Surrogate-model predictions

Within estimated HSE06, P in place of one Si atom beside a Nb_Si substitution in ZrSiO4 [I41/amd] is found to have a binding energy for Nb_Si(+1) + P_Si(+1) → Nb_Si–P_Si(+2) of -0.17 eV.
Within ML-predicted HSE06, an extra, interstitial chromium atom beside gallium substituting for aluminum in wurtzite AlN [P63mc] is found to have a binding energy (positive if they attract) (Fermi level at mid-gap) of 0.08 eV.
The nearest-neighbour pair of the K interstitial and interstitial F in C [Fd-3m] was studied in ML-HSE06, where its binding energy (positive if they attract) (F_i(-1) + K_i(+1) → F_i–K_i(0)) equals 1.59 eV.
Within surrogate HSE06, the 1NN complex of Y substituting for Ga with one Ge atom in place of a host Ga atom in beta-Ga2O3 [C2/m] is found to have a binding energy (positive if they attract) (Fermi level at the conduction band's bottom) of 0.05 eV.